Machine-learning estimates, not calculations

According to surrogate r2SCAN+rVV10, scheelite-type HfGeO<sub>4</sub> (112)/tetragonal CaO<sub>2</sub> (001) has a work of separation W<sub>sep</sub> of 1.03 J m⁻². According to surrogate r2SCAN+rVV10, hexagonal LiPd (0001)/rhombohedral Bi<sub>2</sub>GeTe<sub>4</sub> (0001) (remark: this method failed a lab check: work of separation) has a work of separation W<sub>sep</sub> of 1.42 J m⁻². At the surrogate r2SCAN+rVV10 level, orthorhombic RuB<sub>2</sub> (110)/α-V<sub>2</sub>C (010) shows a work of separation W<sub>sep</sub> of 4.59 J m⁻². At the surrogate r2SCAN+rVV10 level, cubic MgAu (110)/tetragonal Cu<sub>2</sub>CdGeSe<sub>4</sub> (001) (remark: this method failed a lab check: work of separation) shows a work of separation W<sub>sep</sub> of 0.88 J m⁻². According to surrogate r2SCAN+rVV10, cubic VN (100)/cubic CsF (100) (remark: this method failed a lab check: work of separation) has a work of separation W<sub>sep</sub> of 0.62 J m⁻². According to surrogate r2SCAN+rVV10, R-3c LaCuO3(10-14) on Pna21 CdP2(100) (remark: this method failed a lab check: work of separation) has a work of separation W<sub>sep</sub> of 1.65 J m⁻². According to surrogate r2SCAN+rVV10, antiperovskite Na<sub>3</sub>OCl (100)/ferroelectric orthorhombic ZrO<sub>2</sub> (100) has a work of separation W<sub>sep</sub> of 1.51 J m⁻². At the surrogate r2SCAN+rVV10 level, cubic ZnS (111)B/cubic AlP (111)A shows a work of separation W<sub>sep</sub> of 2.34 J m⁻². According to surrogate r2SCAN+rVV10, P63/mmc Cd(10-11) on Fm-3m HoTe(100) has a work of separation W<sub>sep</sub> of 1.06 J m⁻². At the surrogate r2SCAN+rVV10 level, Cmcm YSi(001) on P6/mmm NbAu2(11-20) shows a work of separation W<sub>sep</sub> of 2.86 J m⁻². According to surrogate r2SCAN+rVV10, I4/mmm In(110) on Pm-3m Ni3Si(100) has a work of separation W<sub>sep</sub> of 3.39 J m⁻². At the surrogate r2SCAN+rVV10 level, monoclinic Te<sub>2</sub>O<sub>5</sub> (001)/rhombohedral NaInSe<sub>2</sub> (11-20) shows a work of separation W<sub>sep</sub> of 0.72 J m⁻².